ML-r2SCAN+rVV10 gives KCs2H3 (space group Cmcm) a hole mass of 1.41 m_e.
ML-r²SCAN predicts that Cs2Fe2O7H6 (space group P-1) has a hole mass of 26.6 m_e.